Rough figures, taken from calculations and perturbed at random

Task: estimate the approximate r2SCAN result for migration of interstitial H in LiTaO3 (R3c) (rhombohedral, charge +1).
Answer: migration enthalpy (along [1 -1 -1]) 1.02 eV

Q: What does approximate HSE06 give for a complex of substitutional magnesium on the silicon sublattice and zirconium on the silicon site in α-quartz SiO2 (remark: Mg_Si–Zr_Si(0) has rearranged away from the named sites; the host may rearrange around Mg_Si–Zr_Si(0); the host may rearrange around Mg_Si(0))?
A: The binding energy (positive if they attract) (Mg_Si(0) + Zr_Si(0) → Mg_Si–Zr_Si(0)) is 2.71 eV.

Q: What does approximate HSE06 give for diffusing As interstitials carrying total charge +1 in β-Si3N4?
A: The activation energy for migration (along [0 0 1]) is 0.38 eV.

Task: estimate the approximate r2SCAN result for Ta interstitial with charge 0 in 4H-SiC (unpaired electrons: 1).
Answer: energy barrier for diffusion (excluding formation) (within the (0 0 1) plane) 2.04 eV

Q: What does approximate HSE06 give for interstitial H next to interstitial H in theta-Al2O3?
A: The (+2/0) level measured from the valence band maximum is 2.92 eV.

Q: What does approximate HSE06 give for Pd in interstitial configuration, q = +2 in garnet Y3Al5O12?
A: The rate-limiting migration barrier (in all three dimensions) is 0.67 eV.

Q: What does approximate r2SCAN give for mobile interstitial Co [+3] in anatase TiO2 (unpaired electrons: 2)?
A: The energy barrier for diffusion (excluding formation) (in all three dimensions) is 0.67 eV.

Task: estimate the approximate HSE06 result for the Be_C-Sn_C pair in diamond (C).
Answer: transition level above valence band (-1/-2) 5.29 eV

Q: What does approximate HSE06 give for a Si_Hf substitution next to Ti at a Hf site in monoclinic HfO2?
A: The fixed-charge binding energy for Si_Hf(-1) + Ti_Hf(-1) → Si_Hf–Ti_Hf(-2) is 0.08 eV.

Task: estimate the approximate HSE06 result for mobile interstitial Ca with charge +2 in AlAs (F-43m) (zinc-blende).
Answer: migration enthalpy (in all three dimensions) 1.28 eV

Q: What does approximate r2SCAN give for the +3 state of Cr(i) in zircon, ZrSiO4 (unpaired electrons: 3)?
A: The kinetic barrier to long-range diffusion (along [0 0 1]) is 1.61 eV.

Q: What does approximate HSE06 give for Mo_i^+6 in bixbyite In2O3 (remark: r2SCAN's barrier changed by -0.56 eV from the smaller supercell to the larger, so it may not be converged in the cell's size; In r2SCAN another form that isn't compact lies up to 0.7 eV below the one that the barrier counts from; The lowest form's or the saddle's largest moves, in the smaller cell and then in HSE06, add up to over 0.8 Å, so HSE06's value is less sure)?
A: The migration enthalpy (in all three dimensions) is 2.42 eV.